Mn₂NiN (manganese nickel nitride) (No. 194)
functional: ML-r2SCAN meta-GGA
electrical resistivity at 300 K: 55 micro-ohm cm

Ta₂O₅ (tantalum oxide) (No. 15), Ta-site Ti, growth conditions most conducive to defect formation
functional: ML-r²SCAN with HSE06 band edges
remark: further charges may be stable
defect formation enthalpy with the Fermi energy at midgap: 0.5 eV